1. Sr3MgGa4Cu2Sn4Au6 [P1]: ML-r2SCAN meta-GGA ε2 at 3 eV excluding the intraband (Drude) term 12.5
2. ZrNGaNb [P4/nmm]: ML-r2SCAN meta-GGA ε2 at 3 eV excluding the intraband (Drude) term 16.8